# Approximate values from a learned model for real and hypothetical materials

[ML-r2SCAN+D3] amorphous Ga29Sb10Te27Se34 (remark: a learned potential made the glass): ΔE_f = -0.4 eV/atom
[ML-r2SCAN+U+rVV10] Pb2NiF6 (space group P-3): estimated VBM–CBM gap = 4.6 eV
[ML-r2SCANh] Cu2InBSe4 (space group I-4): electronic dielectric constant = 8
[ML-r2SCAN] HoOF (space group R-3m): electronic dielectric constant = 3.3
[an ML model of a dielectric-dependent hybrid+SOC] β-(AlxGa1−x)2O3 (x = 0.625)/β-Ga2O3 on a (010) β-In0.25Ga1.75O3 substrate (remark: this method failed a lab check): valence band discontinuity ΔE_v (positive if higher in β-Al1.25Ga0.75O3) = -0.1 eV
[ML-r2SCAN+rVV10] glassy SiLaSnOx (Si:La:Sn = 57:34:9) (remark: a learned potential made the glass): mass density = 4.3 g cm⁻³
[an ML model of a learned potential] glassy Ga–As–Te (11 at.% Ga, 39 at.% As and 50 at.% Te): mass density = 5.2 g cm⁻³
[ML-r2SCAN] crystalline HfWPd2 on amorphous HfO2 (remark: a learned potential made the glass): unrelaxed W_sep = 2.9 J/m^2
[ML-r2SCAN] NdMg2SbO6 (space group R-3): electronic dielectric constant = 3.5
[ML-r2SCAN] Ti5Sb (space group C2/m) (remark: without LO-TO splitting): highest Γ-point phonon frequency = 284 cm⁻¹
[ML-HSE06+SOC] ZnSe1−xTex (x = 0.125)/InxAl1−xP (x = 0.75) on a (001) GaAs substrate (remark: this method failed a lab check): conduction band discontinuity ΔE_c (positive if higher in In0.75Al0.25P) = 0.1 eV
[ML-r2SCAN] FeCr3 (space group P63/mmc), (10-11) surface: work function Φ = 4.1 eV
[ML-r2SCAN] Ti2Ga (space group I4/mcm): electron-phonon resistivity at 300 K = 48 μΩ cm
[ML-HSE06] Ta6Ga2Ge9As (space group C2): estimated VBM–CBM gap = 0.0 eV
[ML-r2SCAN+rVV10] amorphous Zr50Te30As12S8 (remark: a learned potential made the glass): energy of formation = -0.9 eV/atom
[ML-r2SCAN+rVV10] L12 HfIr3(111) deposited on cubic BaSnO3(100) (remark: this method failed a lab check): separation work = 2.8 J/m^2
[ML-r2SCAN+rVV10] Fm-3m HfN(100) on I4/mmm Ba2ZrO4(110) (remark: this method failed a lab check): separation work = 1.5 J/m^2
[ML-r2SCAN+rVV10] O24F20N4 (space group I-42m): electron effective mass = 6 mₑ
[ML-r2SCAN] Al2SiTe (space group I-42d), temperature: 300: isotopically pure average lattice thermal conductivity at 300 K (r2SCAN, BTE) = 18 W m-1 K-1
[ML-HSE06] CaMgRh4 (space group F-43m): estimated VBM–CBM gap = 0.0 eV
[ML-r2SCAN+rVV10 with HSE06 band edges] Ga(010) on Hf-ended SrHfO3(101) (orthorhombic perovskite structure): n-type Schottky barrier = 2.4 eV
[ML-r2SCAN+rVV10] P6/mmm AlB2(10-11) on I4/mmm Ba2ZrO4(001) (remark: this method failed a lab check): separation work = 1.0 J/m^2
[ML-r2SCAN with HSE06 band edges] CdSe(0001) with a Pt2Ga3 overlayer (remark: this method failed a lab check): n-type Schottky barrier = 0.0 eV
[ML-r2SCAN+rVV10] Na3Ag3Sb2 (space group R-3m) (remark: without LO-TO splitting): highest Γ-point phonon frequency = 201 cm⁻¹